Machine-learning estimates, not calculations

Within ML-r2SCAN+rVV10, P6₃/mcm Y₅Si₃(0001)/P6/mmm LaCu₂(0001) is found to have a separation work of 2.7 J/m^2. Within ML-r2SCAN+rVV10, R-3m RbNdO₂(0001)/R-3 MgPSe₃(0001) is found to have a separation work of 0.34 J/m^2. Within ML-r2SCAN+rVV10, P4/nmm ZrSiSe(001) on R-3m HgIn(01-12) is found to have a separation work of 0.53 J/m^2. Within ML-r2SCAN+rVV10, I4/mcm Zr₂Si(001)/P-6m2 NbN(10-12) is found to have a separation work of 4.83 J/m^2. Within ML-r2SCAN+rVV10, the interface between La(001) and Ti-terminated Ti₂SC(0001) (211 MAX structure) (remark: this method has passed no lab check, and failed one on pairs that react) is found to have an ideal work of separation (W_sep) of 2.38 J/m^2. P4/mmm TaRu(110)/P6₃/mmc Ti₃AlC₂(0001) was studied in ML-r2SCAN+rVV10, where its separation work equals 5 J/m^2. Within ML-r2SCAN+rVV10, Fm-3m Cu(100) on P42/mnm MnF2(100) (remark: this method failed a lab check: work of separation) is found to have a separation work of 0.6 J/m^2. Within ML-r2SCAN+rVV10, Pm-3m Sc3InN(110) on C2/c Ta6S(001) is found to have a separation work of 3.37 J/m^2. Within ML-r2SCAN+rVV10, Cmcm Nb₂B₃(010)/R-3c Cr₂O₃(01-12) (remark: this method failed a lab check: work of separation) is found to have a separation work of 2.86 J/m^2. Within ML-r2SCAN+rVV10, Pa-3 ZnSe2(110) on Pn-3m Cu2O(110) is found to have a separation work of 1.18 J/m^2. the interface between Mo(110) and V₂O₅(001) (shcherbinaite structure) was studied in ML-r2SCAN+rVV10 (remark: this method failed a lab check: a work of adhesion's change between two substrates), where its ideal work of separation (W_sep) equals 2.48 J/m^2. the interface between TiN(001) and AlPO₄(10−12) (berlinite structure) was studied in ML-r2SCAN+rVV10 (remark: this method failed a lab check: a work of adhesion's change between two substrates), where its ideal work of separation (W_sep) equals 0.69 J/m^2. P2₁/c La₂SiO₅(10-1)/R-3m BaGeF₆(01-12) was studied in ML-r2SCAN+rVV10, where its separation work equals 0.68 J/m^2. Within ML-r2SCAN+rVV10, Fm-3m BaF₂(111)/Pnma ThSe₂(001) is found to have a separation work of 1.07 J/m^2. Pnma NiGe(101) on R-3m RbDyO2(10-14) was studied in ML-r2SCAN+rVV10 (remark: this method failed a lab check: work of separation), where its separation work equals 1.41 J/m^2. Within ML-r2SCAN+rVV10, F-43m NiMnSb(100)/F-43m ZnS(110) (remark: this method failed a lab check: work of separation) is found to have a separation work of 1.2 J/m^2. Cmcm TaB(001)/P6₃/mmc MoTe₂(0001) was studied in ML-r2SCAN+rVV10 (remark: this method failed a lab check: work of separation), where its separation work equals 1.24 J/m^2. Cmc2₁ ZrGeTe₄(010)/F-43m Li₂AgSb(110) was studied in ML-r2SCAN+rVV10, where its separation work equals 0.51 J/m^2. Cmcm NbB(010)/I4/mcm Nb₅Si₃(110) was studied in ML-r2SCAN+rVV10, where its separation work equals 4.29 J/m^2. P6₃/mmc Os(0001)/I4/mmm TiAl₃(112) was studied in ML-r2SCAN+rVV10, where its separation work equals 4.44 J/m^2. Pm-3m Cu₃Au(111)/P2₁2₁2₁ ZnO₂H₂(001) was studied in ML-r2SCAN+rVV10 (remark: this method failed a lab check: work of separation), where its separation work equals 1.19 J/m^2. P-42₁c Pd₄S(001)/P6/mmm NdGa₂(0001) was studied in ML-r2SCAN+rVV10, where its separation work equals 3.85 J/m^2. Within ML-r2SCAN+rVV10, the interface between CuPd(110) and InTaO₄(010) (wolframite structure) (remark: this method failed a lab check: a work of adhesion's change between two substrates) is found to have an ideal work of separation (W_sep) of 1.51 J/m^2. Within ML-r2SCAN+rVV10, the interface between Mg(0001) and Al₂O₃(11−20) (corundum structure) (remark: this method failed a lab check: a work of adhesion's change between two substrates) is found to have an ideal work of separation (W_sep) of 1.12 J/m^2.